ML-r2SCAN+rVV10 gives the ordered Sn0.125Ge0.875(210) surface (P-43m, No. 215) a surface energy per unit area of 1.14 J m⁻².
ML-r²SCAN gives the Cs2AuBi(100) surface (Cmme, No. 67) a surface energy per unit area of 0.16 J m⁻².
ML-r²SCAN predicts that the TbPd2Ge2(103) surface (I4/mmm, No. 139) has a surface energy per unit area of 1.05 J m⁻².
ML-GGA-PBEsol predicts that the Mg6Ru7Ir16(111) surface (Fm-3m, No. 225) has a surface energy per unit area of 2.19 J m⁻².
ML-r²SCAN gives the (010) surface of Y3ZnAlSe7 (Cmmm) a surface energy per unit area of 0.42 J m⁻².
ML-r2SCAN+rVV10 predicts that the CuInZrSe3(010) surface (Cmcm, No. 63) has a surface energy per unit area of 0.27 J m⁻².
ML-r²SCAN gives the WHf3(111) surface (Pm-3m, No. 221) a surface energy per unit area of 1.93 J m⁻².
ML-r²SCAN predicts that the Ti4AlS3(10-12) surface (P6_3/mmc, No. 194) has a surface energy per unit area of 1.29 J m⁻².
ML-r²SCAN gives the Lu3Sc3Bi2Se5(11-20) surface (R3m, No. 160) a surface energy per unit area of 0.71 J m⁻².
ML-r2SCAN+rVV10 gives the ordered Si0.5Sn0.5Sb(11-2) surface (P2_1/c, No. 14) a surface energy per unit area of 0.36 J m⁻².
ML-r2SCAN+rVV10 gives the NaLi3TiTeS3(001) surface (P2_12_12_1, No. 19) a surface energy per unit area of 0.38 J m⁻².
ML-r2SCAN+rVV10 gives the GaPSe2S2(01-1) surface (P1, No. 1) a surface energy per unit area of 0.45 J m⁻².
ML-r2SCAN+rVV10 predicts that the VSi2(21-31) surface (P6_422, No. 181) has a surface energy per unit area of 2.49 J m⁻².
ML-r²SCAN predicts that the Y8PrSc7O24(20-3) surface (P-1, No. 2) has a surface energy per unit area of 1.30 J m⁻².
ML-r2SCAN+rVV10 predicts that the HgZnSiS4(001) surface (Pnna, No. 52) has a surface energy per unit area of 0.38 J m⁻².
ML-r²SCAN predicts that the (10-11) surface of TiMoC2 (R-3m) has a surface energy per unit area of 2.54 J m⁻².
ML-r²SCAN predicts that the Ga3CoO6(021) surface (Cmc2_1, No. 36) has a surface energy per unit area of 1.08 J m⁻².
ML-r²SCAN predicts that the (10-10) surface of Sc3TiC2 (P63/mmc) has a surface energy per unit area of 1.41 J m⁻².
ML-r2SCAN+rVV10 gives the Au2Sn(02-21) surface (P-3m1, No. 164) a surface energy per unit area of 0.78 J m⁻².
ML-r²SCAN predicts that the (012) surface of AlOsCuGe2 (Pmma) has a surface energy per unit area of 1.46 J m⁻².
ML-r²SCAN gives the La3Au4Zn2(201) surface (C2/m, No. 12) a surface energy per unit area of 0.94 J m⁻².
ML-r²SCAN gives the Ni8Si(20-1) surface (C2/m, No. 12) a surface energy per unit area of 2.28 J m⁻².
ML-r2SCAN+rVV10 gives the RhIn2Sn(211) surface (P4_2/mnm, No. 136) a surface energy per unit area of 0.85 J m⁻².
ML-r²SCAN gives the (31-2) surface of ZrNbWN5 (C2/m) a surface energy per unit area of 1.06 J m⁻².